Machine-learning estimates, not calculations

{"compound": "monoclinic hafnia", "system": "Sn incorporated on the Hf sublattice neighboring the vanadium interstitial", "method": "estimated HSE", "Eb ((Sn(Hf)-vanadium(i))^• formed from Sn(Hf)^× + vanadium(i)^•, positive = bound) [eV]": 0.4}